All values below are estimates from a machine-learned model of what the named method would give, not calculations or measurements. Some random noise has been added.

When a pair of adjacent defects in tetragonal SrTiO3 comprising an interstitial Cl atom and an interstitial N atom (remark: all defects neutral) is treated with estimated HSE06, the defect-defect binding energy is about 1.53 eV.
As for the 1NN complex of the Co_Mo substitutional defect with Ge substituting for Mo in MoS2 (P63/mmc), the neutral binding energy (referenced to the two isolated neutral defects, positive if pairing is favoured) with estimated HSE06 comes out at 0.5 eV.
Next is zinc-blende ZnS with Na at an interstitial site sitting right next to a single Br atom replacing S, where estimated HSE06 puts the neutral binding energy (referenced to the two isolated neutral defects, positive if pairing is favoured) at about 0.68 eV.
With the estimated HSE06 functional, the binding energy (cost of moving the two defects far apart, all species neutral) for the 1NN complex of one Fe atom in place of a host Mo atom with the Al adatom in monolayer MoS2 works out to about 2.6 eV.
In estimated HSE06, the binding energy associated with a single P atom replacing O as a nearest neighbour of an extra Cu atom between lattice sites in θ-Al2O3 (remark: all defects neutral) is about 3.9 eV.
Based on estimated HSE06, the neutral-state binding energy for Ga on the W sublattice next to the O_Se substitutional defect in monolayer WSe2 is estimated at 0.12 eV.
